Predictions of a model fitted to DFT for real and hypothetical materials:

Within an ML model of a dielectric-dependent hybrid + SOC, the junction between BaSnO3 and PbZr0.75Ti0.25O3 on KTaO3(001) (remark: this method failed a lab check) is found to have a conduction band lineup (PbZr0.75Ti0.25O3 measured from BaSnO3) of 1.0 eV.
the junction between BaZrO3 and K0.5Ag0.5TaO3 on BaZrO3(001) was studied in an ML model of a dielectric-dependent hybrid + SOC (remark: this method failed a lab check), where its conduction band lineup (K0.5Ag0.5TaO3 measured from BaZrO3) equals -1.4 eV.